Machine-learning estimates, not calculations

estimated HSE06 gives the Sr_Ge-Te_O pair in alpha-quartz GeO2 a defect-pair binding energy for Sr_Ge(-1) + Te_O(0) → Sr_Ge–Te_O(-1) of 2.35 eV.
ML-estimated HSE06 gives Zn occupying one Y site adjacent to the Hf-on-Y substitution in cubic Y2O3 (Ia-3) a binding energy for Hf_Y(+1) + Zn_Y(+1) → Hf_Y–Zn_Y(+2) of 0.08 eV.
ML-predicted HSE06 gives one As atom in place of a host N atom and a single Mg atom replacing Al side by side in wurtzite AlN a neutral binding energy of 1.48 eV.
ML-predicted HSE06 predicts that Mn on In's site next to Si on In's site in bixbyite In2O3 (Ia-3) (remark: shallow levels aren't counted) has a transition level for +2/+1 relative to the VBM of 1.27 eV.
ML-estimated r2SCAN gives Be_Sc + V_Sc complex with charge -4 in bixbyite Sc2O3 an activation energy for migration of 1.93 eV.
estimated HSE06 predicts that the nearest-neighbour configuration of substitutional Na on the Hf site and the N_O substitutional defect in polar orthorhombic HfO2 (remark: shallow levels aren't counted) has a -3/-4 charge-state transition energy above the VBM of 2.83 eV.
ML-HSE06 gives Ru interstitial carrying total charge +2 in orthorhombic Si2N2O a diffusion barrier of 0.82 eV.
ML-predicted HSE06 predicts that Ga on Sn's site next to interstitial Cu in rutile SnO2 has a charge-conserving binding energy for Ga_Sn(-1) + Cu_i(+2) → Ga_Sn–Cu_i(+1) of 1.47 eV.
ML-predicted HSE06 gives a complex of an Y_Si substitution and a Mn atom at an interstitial site in β-Si3N4 (remark: shallow levels aren't counted) a thermodynamic 0/-1 level above the valence band of 3.76 eV.
surrogate HSE06 predicts that a complex of Nb substituting for Mo and the Hf-on-Mo substitution at nearest-neighbour separation in 2H-MoS2 (P63/mmc) has an energy released by the reaction Hf_Mo(-2) + Nb_Mo(-1) → Hf_Mo–Nb_Mo(-3) of -0.95 eV.
surrogate HSE06 gives N on O's site next to a vacancy of Si in quartz (SiO2) (P3221) a Fermi-level-dependent binding energy at the conduction band's bottom of -2.43 eV.
ML-predicted r2SCAN predicts that the Cr interstitial carrying total charge +1 in bulk 2H-WS2 has a migration energy of 1.03 eV.